Predictions of a model fitted to DFT (not simulated directly):

the α-In₂Se₃ monolayer (tetrahedral In down)/Hf(10-10) interface was studied in ML-r²SCAN+rVV10, where its unrelaxed work of adhesion equals 5.87 J/m2.
La/Al site exchange in LaMg₇Al₅ (Imm2, #44) (charge: 0) was studied in ML-r²SCAN, where its formation energy of a close antisite pair equals 2.12 eV.
MgCdSi₂As₄ (I-4, #82) was studied in ML-r²SCAN+rVV10, where its hole effective mass equals 0.44 m_0.
the LaPb₃(110) [Pm-3m]/K₂PdCl₄(001) [P4/mmm] interface was studied in ML-r²SCAN+rVV10 with HSE06 band edges (remark: this method failed a lab check), where its electron injection barrier equals 0.33 eV.
Within ML-r²SCAN, Ga₈CrS₆ (Pmn2₁, #31) is found to have a hole effective mass of 2.25 m_0.
Within ML-r²SCAN+rVV10 with HSE06 band edges, a CuPd(110) coating on zinc blende-type SiC(110) is found to have an electron injection barrier of 0.79 eV.
V2OF5 (P-1) was studied in ML-r²SCAN+U, where its hole effective mass equals 8.8 m_0.
Within ML-r²SCAN, Al₂O₃ with a SbSr metal gate (remark: a learned potential made the glass) is found to have an unrelaxed W_sep of 1.51 J/m2.
Within ML-r²SCAN, ZrO₂ with a CrMn metal gate, interfacial oxygen 7 nm⁻² (remark: a learned potential made the glass; this method failed a lab check) is found to have an eWF of 4.61 eV.
Within ML-r²SCAN with HSE06's shift, amorphous H50Y50 oxide (remark: a learned potential made the glass; this method failed a lab check) is found to have a predicted optical band gap Eg from the Tauc plot of 5.43 eV.
Within ML-r²SCAN, a dilute Co impurity in Hf (P6₃/mmc, #194) is found to have an enthalpy of dissolution of the solute from its elemental form of 1.07 eV.
Ti(0001) on B2O3(01−11) (trigonal boria structure) was studied in ML-r²SCAN+rVV10 with HSE06 band edges, where its electron injection barrier equals 3.19 eV.